Values estimated by a neural network for possibly hypothetical materials (not calculations):

| crystal | space group | functional | static electronic birefringence |
|---|---|---|---|
| Cd2Ge2Te3Se | Pca21 | ML-r2SCAN+rVV10 shifted to the HSE06 gap | 0.236 |
| rubidium yttrium uranium oxide Rb$_3$YU$_2$O$_9$ | P$\bar{3}$m1, #164 | ML-r2SCAN shifted to the HSE06 gap | 0.0037 |
| rubidium lithium plutonium oxide RbLiPuO$_3$ | P2$_1$/m, #11 | ML-r2SCAN shifted to the HSE06 gap | 0.235 |
| K$_2$SeHI | P2$_1$/m, #11 | ML-r2SCAN+rVV10 shifted to the HSE06 gap | 0.0255 |
| potassium hafnium fluoride KHfF$_4$ | Cmmm, #65 | ML-r2SCAN shifted to the HSE06 gap | 0.126 |
| manganese vanadium cadmium oxide MnV$_3$CdO$_7$ | C2/m, #12 | ML-r2SCAN+U shifted to the HSE06 gap | 0.251 |
| cadmium scandium oxide CdSc$_2$O$_4$ | I4$_1$/amd, #141 | ML-r2SCAN+U shifted to the HSE06 gap | 0.0200 |
| titanium silver vanadium oxide TiAgVO$_5$ | C2/c, #15 | ML-r2SCAN shifted to the HSE06 gap | 0.129 |
| Ag$_3$Ce$_2$Rb$_3$KFrS$_8$ | C2/m, #12 | ML-r2SCAN+rVV10 shifted to the HSE06 gap | 0.258 |
| C10H8VO6 | C2/c | ML-r2SCAN+rVV10 shifted to the HSE06 gap | 0.261 |
| C$_3$H$_{10}$N$_9$RbO$_5$ | Pc, #7 | ML-r2SCAN+rVV10 shifted to the HSE06 gap | 0.267 |
| lanthanum magnesium aluminum sulfide La$_3$MgAlS$_7$ | P6$_3$, #173 | ML-r2SCAN shifted to the HSE06 gap | 0.0116 |
| sodium lithium neptunium oxide Na$_2$LiNp$_3$O$_{12}$ | R$\bar{3}$m, #166 | ML-r2SCAN shifted to the HSE06 gap | 0.203 |
| Pr$_3$TeO$_6$Br$_3$ | P6$_3$/m, #176 | ML-r2SCAN shifted to the HSE06 gap | 0.061 |
| lithium magnesium scandium fluoride LiMgScF$_6$ | P$\bar{3}$1c, #163 | ML-r2SCAN shifted to the HSE06 gap | 0.0133 |
| yttrium thulium aluminum carbide Y$_3$TmAl$_{12}$C$_{12}$ | P4$_3$2$_1$2, #96 | ML-r2SCAN shifted to the HSE06 gap | 0.062 |
| silver yttrium hafnium selenide Ag$_3$Y$_3$HfSe$_8$ | R$\bar{3}$m, #166 | ML-r2SCAN shifted to the HSE06 gap | 0.103 |
| PdTe$_2$O$_8$ | C2/m, #12 | ML-r2SCAN+rVV10 shifted to the HSE06 gap | 0.38 |
| RbLi3Sb2O5 | Cm | ML-r2SCAN shifted to the HSE06 gap | 0.084 |
| Ta2FeBiO8 | P-1 | ML-r2SCAN shifted to the HSE06 gap | 0.072 |
| AgY$_2$RbSe$_3$S | Cmcm, #63 | ML-r2SCAN+rVV10 shifted to the HSE06 gap | 0.083 |
| potassium gallium uranium oxide K$_3$GaU$_2$O$_9$ | P$\bar{3}$m1, #164 | ML-r2SCAN shifted to the HSE06 gap with spin–orbit coupling | 0.0056 |
| Mg$_6$La$_5$P$_6$N$_{19}$ | I$\bar{4}$2m, #121 | ML-r2SCAN shifted to the HSE06 gap | 0.030 |
| manganese tin sulfide MnSn$_2$S$_3$ | Pnma, #62 | ML-r2SCAN+rVV10 shifted to the HSE06 gap | 0.246 |
| francium rubidium actinium chloride Fr$_2$RbAcCl$_6$ | C2/m, #12 | ML-r2SCAN+rVV10 shifted to the HSE06 gap | 0.0057 |
| Zr$_3$Ni$_3$Te$_2$O$_{16}$ | Cm, #8 | ML-r2SCAN+U shifted to the HSE06 gap | 0.242 |
| HfCsOP | Pca2$_1$, #29 | ML-r2SCAN shifted to the HSE06 gap | 0.172 |
| B$_{16}$H$_{10}$O$_4$ | P2/c, #13 | ML-r2SCAN+rVV10 shifted to the HSE06 gap | 0.117 |
| Be$_2$Br$_3$F | Cm, #8 | ML-r2SCAN+rVV10 shifted to the HSE06 gap | 0.081 |
| hafnium aluminum vanadium oxide HfAl$_4$V$_4$O$_{18}$ | P3$_1$21, #152 | ML-r2SCAN shifted to the HSE06 gap | 0.0156 |
| rubidium copper zinc bromide Rb$_2$CuZnBr$_6$ | P$\bar{1}$, #2 | ML-r2SCAN+U+rVV10 shifted to the HSE06 gap | 0.179 |
| AlSiAsSe | P3m1, #156 | ML-r2SCAN+rVV10 shifted to the HSE06 gap | 0.165 |